Machine-learning estimates, not calculations

formula; method; ideal work of separation [J m⁻²]
Pnma Ca2Si(011) on Pnma TlAgTe(100); ML-estimated r2SCAN+rVV10; 1.4
P-3m1 CaZn2As2(0001) on an I-42m Zr3GeO8(001) substrate; ML-estimated r2SCAN+rVV10; 0.8
P-3m1 CaCd2P2(10-11) on an I-42d MgSiAs2(001) substrate; ML-estimated r2SCAN+rVV10; 0.7
Pm-3m PrHg(111) on a R-3m HgIn(01-12) substrate; ML-estimated r2SCAN+rVV10; 1.9